Calculated results with some random noise added

{"compound": "2H-tungsten diselenide", "system": "oxygen at the selenium position adjacent to oxygen at the selenium position (O_Se–O_Se)", "method": "approximate HSE06", "E_bind (isolated defects minus complex) for neutral defects [eV]": 0.99}
{"compound": "A-lanthanum oxide", "system": "lanthanum vacancy adjacent to fluorine at the oxygen position (V_La–F_O)", "method": "approximate HSE06", "remark": "F_O–v_La can rearrange into a lower defect", "E_bind (isolated defects minus complex) for F_O⁺ + V_La³⁻ → (F_O-V_La)²⁻ [eV]": 0.68}